Output of a DFT surrogate for real and hypothetical materials (not simulated directly):

Within ML-r²SCAN with HSE06 band edges, a nitrogen monovacancy in NiCN2 (nickel cyanamide) (space group P63/mmc, no. 194) (remark: further charges may be stable) is found to have a donor level (0/+) above Ev of 2.18 eV. Within ML-r2SCAN, LaRhO3 (space group Pnma) (remark: without LO-TO splitting) is found to have a maximum zone-center phonon frequency (no LO-TO splitting) of 601 1/cm. Within ML-r²SCAN with HSE06 band edges, germanium(110) with a Ti3Ga overlayer (remark: this method failed a lab check) is found to have a φBn of 0.48 eV. Within ML-r2SCAN, the (0001) face of BaSrHfAg3SF11 (space group P3m1, no. 156) (from the bulk band edges) is found to have a valence band maximum below the vacuum level of 5.51 eV. Within ML-HSE06, GdMo2SbO9 (space group C2/c) is found to have a high-frequency dielectric constant ε∞ of 3.63. Within ML-r²SCAN+rVV10, C14H10FTe3O (space group P-1, no. 2) is found to have an effective hole mass of 2.43 m₀. Within ML-LDA, the (211) face of ErPt6Ga (space group P4/mmm, no. 123) is found to have a surface energy σ of 2.01 J/m². Ce11Si4Ge3 (space group R-3m) was studied in ML-r²SCAN+rVV10, where its bulk elastic modulus equals 51.7 GPa. Within ML-PBEsol, Co3Ni3C (space group P31m, no. 157) is found to have a modulus of rigidity of 83 GPa. BiUS4 (space group P2/m, no. 10) was studied in ML-HSE06, where its predicted band-gap energy equals 2.10 eV. diamond(111) with a ZrOs overlayer was studied in ML-r²SCAN with HSE06 band edges (remark: this method failed a lab check), where its φBn equals 4.17 eV. Cesium vacancy diffusion in Cs2Cu(NO3)4 (space group P21/c, no. 14) (ion charge: 1, path: the easiest) was studied in ML-r²SCAN on a learned potential's paths, where its activation barrier for hopping equals 0.61 eV. the junction between In0.375Al0.375Ga0.25As0.8125P0.1875 and In0.8125Ga0.1875As0.0625P0.9375 grown on InP(001) was studied in ML-HSE06 + SOC (remark: this method failed a lab check), where its valence-band edge of In0.375Al0.375Ga0.25As0.8125P0.1875 above that of In0.8125Ga0.1875As0.0625P0.9375 equals 0.16 eV. amorphous 52Bi2O3-48Al2O3 (mol%) was studied in ML-r²SCAN+rVV10 (remark: a learned potential made the glass), where its density equals 6.56 g cm⁻³. Within ML-r²SCAN and r²SCAN+rVV10, C7H3AgN2O2S (space group P21/c, no. 14) is found to have a high-frequency dielectric constant ε∞ of 3.69. The (001) surface of Sm5Pt2As (space group I4/mcm) was studied in ML-r2SCAN, where its surface energy σ equals 0.84 J/m².